We used a machine-learned model to estimate what the named method would give for every value below; these are not calculations or measurements. Some random noise has been added.

Turning to an overlayer of Mo(110) on La2O3(0001) (A-type sesquioxide structure) with 1.2e15 S atoms per square centimetre at the buried interface (remark: not checked against measurements), the estimated r2SCAN relaxed adhesion energy (work per area to split the interface, minimized over which surface keeps the impurity) amounts to 0.29 J/m2.
If estimated HSE06 is used for one Cl atom in place of a host O atom with Fe on the Zr sublattice as its nearest neighbour in monoclinic ZrO2, the resulting neutral-state binding energy is 5.11 eV.
The estimated r2SCAN result for the interface segregation energy (lowest-energy interface site minus semiconductor bulk site) of the S interstitial at the boundary between Si(110) and a film of Ir (remark: an idealized interface) is 0.3 eV.
For SiGe containing the Al_Ge substitutional defect and a single Sn atom replacing Si as nearest neighbours (remark: all defects neutral), the pair binding energy expected from estimated HSE06 is 0.1 eV.
The neutral-pair binding energy for interstitial vanadium in the first coordination shell of an extra vanadium atom between lattice sites in SiGe (F-43m), according to estimated HSE06, is 1.2 eV.
